| compound | symmetry | system | theory | remark | result |
|---|---|---|---|---|---|
| orthorhombic Al2Hg3Li2Mg5O12 | Cmmm | - | ML-r2SCAN+rVV10 | - | predicted band gap 1.41 eV |
| triclinic Ca3Mo3O3RhSrTe9 | P1 | (112) slab | ML-DFT-r2SCAN | - | work function 4.64 eV |
| amorphous Si50Mg43La7 oxynitride with 32% N | - | - | ML-DFT-r2SCAN | a learned potential made the glass | formation energy -2.36 eV/atom |
| MgI2 (0001)/BiO2 (11-1) heterojunction | - | - | ML-r2SCAN+rVV10 with HSE06 band edges | - | valence offset (film less substrate) 0.22 eV |
| K3Au2In5 | Ibam | - | ML-DFT-r2SCAN | - | energy of formation -0.31 eV per atom |
| trigonal As2Te3 | P31 | - | ML-DFT-r2SCAN | - | electronic permittivity 17.3 |
| Ba2TiTa2MoO12 | P3 | - | ML-DFT-HSE06 | - | electronic permittivity 3.71 |
| amorphous Si-Y-O (cation ratio Si:Y = 96:4) | - | - | ML-r2SCAN+rVV10 | a learned potential made the glass | formation energy -3.00 eV/atom |
| Cmcm Hf3AlN(021) on P-4m2 CdZnTe2(100) [zincblende (110)] | - | - | ML-r2SCAN+rVV10 with HSE06 band edges | this method failed a lab check | electron barrier 0.34 eV |
| amorphous hafnium aluminum titanium oxide (Hf0.52Al0.34Ti0.14O1.83) | - | - | ML-r2SCAN+rVV10 | a learned potential made the glass | density 7.00 g/cm³ |
| ZrZn2 | P63/mmc | - | ML-DFT-PBEsol | - | resistivity at 300 K 50 μΩ cm |
| monoclinic Ba3S7Zr2 | C2 | - | ML-DFT-HSE06 | - | predicted band gap 1.49 eV |
| monoclinic CdO3Zn2 | P2/c | Cd-site Tm (TmCd), in the growth limit that most favours this defect | ML-r2SCAN with HSE06 band edges | further charges may be stable | formation energy with Fermi level in mid gap -0.88 eV |
| orthorhombic Al2GeMgSc10 | Immm | - | ML-DFT-r2SCAN | - | shear modulus 40.2 GPa |
| monoclinic HNaSe | P21/m | - | ML-GW (G0W0 from r2SCAN) | - | predicted band gap 4.73 eV |
| tetragonal O4SnTi | P-421m | (110) slab | ML-r2SCAN+rVV10 | - | ionization potential 7.90 eV |
| monoclinic Al2AuHf2 | C2/m | - | ML-DFT-r2SCAN | - | plasma frequency 3.26 eV |
| hexagonal Ge3N12Sc8Zr | P63/mmc | (10-11) slab | ML-DFT-r2SCAN | - | surface energy 1.80 J/m² |
| W5Cr2 | R-3m | (01-12) surface | ML-DFT-r2SCAN | - | work function 4.33 eV |
| La2IrAl8 | P4/mmm | (100) surface | ML-RPBE | - | adsorption energy of S by RPBE -2.36 eV |
| monoclinic LuNbO3 | P21 | - | ML-r2SCAN+rVV10 | - | predicted band gap 1.68 eV |
| Cl in Al at 850 K | - | - | ML-DFT-r2SCAN | - | free energy of segregation to grain boundaries -1.39 eV |
| junction between In0.5625Al0.4375As0.875Sb0.125 and GaSb grown on GaSb(001) | - | - | ML-HSE06 with spin–orbit coupling | this method failed a lab check | hole barrier from the first layer into the second -0.58 eV |
| amorphous Si35.6B2.3O37.3N24.9 | - | - | ML-DFT-r2SCAN | a learned potential made the glass | static dielectric constant 5.45 |
| Th2Al2Au | P4/mbm | - | ML-DFT-r2SCAN | - | energy of formation -0.51 eV per atom |
| tetragonal AgGaSe2 | I-42d | - | ML-r2SCANh | - | static permittivity 9.9 |
| crystalline AuTiN2 on amorphous HfO2 | - | - | ML-DFT-r2SCAN | a learned potential made the glass | unrelaxed work of separation 1.93 J/m² |
| amorphous Sb49Al43La8 oxide | - | - | ML-DFT-HSE06 | a learned potential made the glass | predicted gap with tail states 4.09 eV |
| CrSb (10-11) on cubic GeTe (100) | - | - | ML-r2SCAN+rVV10 with HSE06 band edges | this method failed a lab check | electron barrier 0.28 eV |
| ErAu2 contact to 6H-SiC (0001) | - | - | ML-DFT-r2SCAN | - | interface energy 1.80 J/m² |
| PbTi3O7 (001)/rhombohedral Al2O3 (0001) heterojunction | - | - | ML-r2SCAN+rVV10 with HSE06 band edges | - | valence offset (film less substrate) 0.87 eV |
| ScPd2Ga on O-terminated diamond(110) | - | - | ML-r2SCAN with HSE06 band edges | this method failed a lab check | electron barrier 3.84 eV |